Surrogate-model predictions

Pm-3m NdHg(110) on P-3m1 Er2O2Se(0001) by ML-estimated r2SCAN+rVV10 (remark: this method failed a lab check: work of separation) => work of separation 1.6 J/m²
YAg (110) on HfSi (001) by ML-estimated r2SCAN+rVV10 => work of separation 2.3 J/m²
Cu(111) on TiAl-ended Ti3AlC(111) (antiperovskite structure) by ML-estimated r2SCAN+rVV10 (remark: this method has passed no lab check, and failed one on pairs that react) => work of separation 3.7 J/m²
CuAu (110) on CaAg (010) by ML-estimated r2SCAN+rVV10 => work of separation 2.2 J/m²
Fm-3m Li2S(110) on Pnnm OsAs2(010) by ML-estimated r2SCAN+rVV10 => work of separation 1.1 J/m²
F-43m ScPtSb(110) on Pm-3m RbCaF3(110) by ML-estimated r2SCAN+rVV10 => work of separation 1.3 J/m²
W2B (211) on Na (110) by ML-estimated r2SCAN+rVV10 => work of separation 1.5 J/m²
Pd(001) on Ti2N(101) (anti-rutile structure) by ML-estimated r2SCAN+rVV10 (remark: this method has passed no lab check, and failed one on pairs that react) => work of separation 4.1 J/m²
SiTe2 (0001) on LuMg (110) by ML-estimated r2SCAN+rVV10 => work of separation 2.1 J/m²
TmMg (110) on cubic ZnS (100) by ML-estimated r2SCAN+rVV10 (remark: this method failed a lab check: work of separation) => work of separation 2.2 J/m²
TiB2 (10-11) on BaNbO3 (110) by ML-estimated r2SCAN+rVV10 => work of separation 1.9 J/m²
LuRh2 (111) on Cr3Si (111) by ML-estimated r2SCAN+rVV10 => work of separation 4.9 J/m²
TaAs2 (20-1) on MoP (0001) by ML-estimated r2SCAN+rVV10 => work of separation 4.2 J/m²
NdSe (100) on YPd3 (111) by ML-estimated r2SCAN+rVV10 => work of separation 2 J/m²
Zr (0001) coating on corundum-structured Ga2O3 (0001) by ML-estimated r2SCAN+rVV10 (remark: this method failed a lab check: a work of adhesion's change between two substrates) => work of separation 2.6 J/m²
P6/mmm YCu5(11-21) on P63/mmc Co(10-10) by ML-estimated r2SCAN+rVV10 => work of separation 3.3 J/m²
Sc5Si3 (10-10) on UO3 (110) by ML-estimated r2SCAN+rVV10 (remark: this method failed a lab check: work of separation) => work of separation 3.2 J/m²
Y2BiO2 (001) on NbIr3 (111) by ML-estimated r2SCAN+rVV10 => work of separation 3.1 J/m²
Al(001) on SrMoO4(001) (scheelite structure) by ML-estimated r2SCAN+rVV10 (remark: this method failed a lab check: a work of adhesion's change between two substrates) => work of separation 0.6 J/m²
YGe3 (001) on K2PtS2 (011) by ML-estimated r2SCAN+rVV10 (remark: this method failed a lab check: work of separation) => work of separation 0.5 J/m²
IrGe4 (10-11) on TiRe (100) by ML-estimated r2SCAN+rVV10 => work of separation 4.3 J/m²
VB2 (10-12) on monoclinic Ga2O3 (100) by ML-estimated r2SCAN+rVV10 (remark: this method failed a lab check: work of separation) => work of separation 1.9 J/m²
HfC (100) on Fe3Al2Si4 (021) by ML-estimated r2SCAN+rVV10 => work of separation 2.6 J/m²
Sr (10-11) on Zr2Ni (101) by ML-estimated r2SCAN+rVV10 => work of separation 1.6 J/m²